Learned estimates of DFT results for materials that may not exist (not simulated directly):

With ML-r2SCAN, we obtain for monoclinic Zn4BeMg3Ba4O12 [P21/m] (300 K) a median free path (heat carriers) of 30.5 nm. Calculations on cubic Ag3Tl7CeLa7Te17 [F-43m] (300 K) with ML-r2SCAN+rVV10 yield a median free path (heat carriers) of 12.3 nm.